1. intermetallic Sr$_{3}$Zn$_{7}$Cu$_{2}$ [R-3m, rhombohedral]: ML-r2SCAN ρλ product along the best axis 13.7 ×10⁻¹⁶ Ω m²
2. Al2ZnGe [P21/m]: ML-r2SCAN ρλ product along the best axis 9.8 ×10⁻¹⁶ Ω m²
3. NbRhPdCu [I-4m2]: ML-r2SCAN ρλ product along the best axis 8.9 ×10⁻¹⁶ Ω m²
4. CaLa$_{3}$Ta$_{2}$Cr$_{2}$Ni$_{20}$ [C2, monoclinic]: ML-r2SCAN ρλ product along the best axis 25.1 ×10⁻¹⁶ Ω m²
5. Y$_{4}$AgS$_{2}$Se [P2/m, monoclinic]: ML-r²SCAN+rVV10 ρλ product along the best axis 17.6 ×10⁻¹⁶ Ω m²
6. CaRu$_{2}$Sb$_{2}$ (calcium ruthenium antimonide) [I4/mmm, tetragonal]: ML-r2SCAN ρλ product along the best axis 16.9 ×10⁻¹⁶ Ω m²
7. Mg2Zn3Ga4 [Fmmm]: ML-r2SCAN ρλ product along the best axis 8.7 ×10⁻¹⁶ Ω m²
8. intermetallic Ta$_{3}$Nb$_{2}$W$_{6}$ [Cmmm, orthorhombic]: ML-r2SCAN ρλ product along the best axis 7.4 ×10⁻¹⁶ Ω m²
9. intermetallic Ce$_{2}$Co$_{2}$Al [Cmce, orthorhombic]: ML-r2SCAN ρλ product along the best axis 16.2 ×10⁻¹⁶ Ω m²
10. Nb$_{2}$ReSi$_{2}$ (niobium rhenium silicide) [Cmmm, orthorhombic]: ML-r2SCAN ρλ product along the best axis 10.8 ×10⁻¹⁶ Ω m²
11. Hf$_{5}$O$_{2}$Pu [C2/c, monoclinic]: ML-r2SCAN ρλ product along the best axis 30.7 ×10⁻¹⁶ Ω m²
12. CaCuGe2 [P21/m]: ML-r2SCAN ρλ product along the best axis 13.4 ×10⁻¹⁶ Ω m²
13. Nd2Zn3La5 [Ibam]: ML-r2SCAN ρλ product along the best axis 21.4 ×10⁻¹⁶ Ω m²
14. La$_{2}$V$_{3}$Ge$_{4}$ (lanthanum vanadium germanide) [P-6m2, hexagonal]: ML-r2SCAN ρλ product along the best axis 37.3 ×10⁻¹⁶ Ω m²
15. Rh4Zr5Zn [P4/mmm]: ML-r2SCAN ρλ product along the best axis 8.7 ×10⁻¹⁶ Ω m²
16. ZrNb7AlZn7Cu7Sn7 [P4mm]: ML-r2SCAN ρλ product along the best axis 21.0 ×10⁻¹⁶ Ω m²
17. intermetallic FeNi$_{7}$Rh [P2/m, monoclinic]: ML-r2SCAN ρλ product along the best axis 7.2 ×10⁻¹⁶ Ω m²
18. Mn6BiTeP4 [P-3m1]: ML-r2SCAN ρλ product along the best axis 21.6 ×10⁻¹⁶ Ω m²
19. CaMn$_{3}$B$_{2}$ (calcium manganese boride) [I4mm, tetragonal]: ML-r2SCAN ρλ product along the best axis 17.7 ×10⁻¹⁶ Ω m²
20. Y$_{3}$AlP (yttrium aluminum phosphide) [Pnma, orthorhombic]: ML-r²SCAN+rVV10 ρλ product along the best axis 21.3 ×10⁻¹⁶ Ω m²
21. intermetallic Sc$_{2}$ZrRh [Cmcm, orthorhombic]: ML-r2SCAN ρλ product along the best axis 11.1 ×10⁻¹⁶ Ω m²
22. intermetallic Hf$_{2}$VFe$_{3}$ [P4/mmm, tetragonal]: ML-r2SCAN ρλ product along the best axis 11.3 ×10⁻¹⁶ Ω m²
23. intermetallic Ni$_{5}$Zn [P-1, triclinic]: ML-r2SCAN ρλ product along the best axis 7.3 ×10⁻¹⁶ Ω m²
24. Sc4Cu6Si4W [R-3m]: ML-r2SCAN ρλ product along the best axis 22.0 ×10⁻¹⁶ Ω m²
25. NbRu6Ag [P4/mmm]: ML-r2SCAN ρλ product along the best axis 6.45 ×10⁻¹⁶ Ω m²
26. Y4GaSe3 [P2/c]: ML-r²SCAN+rVV10 ρλ product along the best axis 25.2 ×10⁻¹⁶ Ω m²
27. intermetallic CoNi$_{2}$Pt$_{8}$ [C2/m, monoclinic]: ML-r2SCAN ρλ product along the best axis 9.6 ×10⁻¹⁶ Ω m²
28. intermetallic CaAg$_{2}$Ga$_{6}$ [P-62c, hexagonal]: ML-r2SCAN ρλ product along the best axis 11.2 ×10⁻¹⁶ Ω m²
29. Ho3Ni7Si2 [R-3m]: ML-r2SCAN ρλ product along the best axis 11.3 ×10⁻¹⁶ Ω m²
30. Hf$_{2}$Fe$_{3}$Si$_{6}$Ge [P4$_{1}$22, tetragonal]: ML-r2SCAN ρλ product along the best axis 29.3 ×10⁻¹⁶ Ω m²
31. Rh3PtZn4 [R-3m]: ML-r2SCAN ρλ product along the best axis 9.5 ×10⁻¹⁶ Ω m²
32. intermetallic YNi$_{2}$Au$_{2}$ [P4/nmm, tetragonal]: ML-r2SCAN ρλ product along the best axis 13.0 ×10⁻¹⁶ Ω m²